Estimates, from a fitted model

# ML-estimated formation enthalpy [eV/atom]; ML-estimated highest optical mode frequency [cm-1]; ML-estimated Debye temperature [K]
TbAgO₂ is -2.49 594 267
Cu2SiO4 is -1.79 955 479
Ta3Pb is 0.02 176 185
FeCr₁.₈₅Cu₀.₁₅O₄ (No. 227) is -2.09 683 530
CuMn(SiO₃)₂ is -2.48 1047 507
Li₁₄Fe₄O₁₃ is -2.05 719 619
Ca₀.₉₅Ni₀.₀₅Se is -2.18 205 315
HoPrO₃ is -3.83 601 401